Estimated by a model fitted to DFT

crystal & theory & remark & work of separation [J/m²] \\
\hline
Sr(001) on LaOBr(001) (matlockite structure) & ML-estimated r²SCAN+rVV10 & this method failed a lab check: a work of adhesion's change between two substrates & 0.37 \\
YMg(110)/CoB(210) interface & ML-estimated r²SCAN+rVV10 & - & 3.41 \\
Nb(110) bonded to fluorite-structured CeO2(111) & ML-estimated r²SCAN+rVV10 & this method failed a lab check: a work of adhesion's change between two substrates & 3 \\
LaOS(111)/SnS2(0001) interface & ML-estimated r²SCAN+rVV10 & - & 0.5 \\